Approximate values from a learned model for possibly hypothetical materials (not calculations).

We ran ML-DFT (r2SCAN) on AlOF (aluminum oxyfluoride) [P-6m2, no. 187] (temperature: 300) and found that its mean κ_lat at 300 K with no phonon–isotope scattering (r2SCAN phonon BTE) is 42 W/mK. When the LiBaInS3 (130) surface [Imm2, no. 44] (from the bulk band edges) is calculated with ML-hybrid DFT (HSE06), the valence band maximum below the vacuum level is 5.57 eV. We ran an ML model of a dielectric-dependent hybrid with spin–orbit coupling on the junction between KNbO3 and PbHf0.5Ti0.5O3, pseudomorphic on SrZr0.75Sn0.25O3(001) (remark: this method failed a lab check) and found that its electron barrier from KNbO3 into PbHf0.5Ti0.5O3 is 1.07 eV. We ran ML-DFT (r2SCAN) on Sb2PS2 [C2/m, no. 12] and found that its clamped-ion permittivity ε∞ computed with the r2SCAN functional is 13.2. We ran ML-DFT (r2SCAN) on the CaGa–a-SiO2 interface (remark: a learned potential made the glass; this method failed a lab check) and found that its effective workfunction Φ_eff is 3.00 eV. We ran ML-r²SCAN+rVV10 on bilayer MnS2 (remark: this method failed a lab check) and found that its work of separation is 0.301 J/m². We ran ML-HSE06 on a learned potential's paths on silicon vacancy (V(Si)) diffusion in Si3N4 (silicon nitride) [R-3, no. 148] (ion charge: 3, path: the easiest) and found that its migration barrier is 2.34 eV. We ran ML-HSEsol on LiSI7 [Pc, no. 7] and found that its clamped-ion dielectric permittivity ε(∞) is 5.77. When the Li3Sr2US6 (111) surface [C2/m, no. 12] is calculated with ML-r²SCAN+rVV10, the valence band maximum below the vacuum level is 4.43 eV. When paired Al-on-Ti and Ti-on-Al antisites in Ti3Al (trititanium aluminide) [Pmmn, no. 59] (charge: 0) is calculated with ML-DFT (r2SCAN), the close anti-site pair energy is 0.83 eV. When HfV2C [Cmcm, no. 63] is calculated with ML-DFT (r2SCAN), the intrinsic resistivity at 300 K is 26.1 μΩ·cm. When La on Mo's site in La2Mo2O9 [P-1] is calculated with ML-r²SCAN with HSE06 band edges (remark: further charges may be stable), the (0/+) charge transition level above the VBM is 1.51 eV.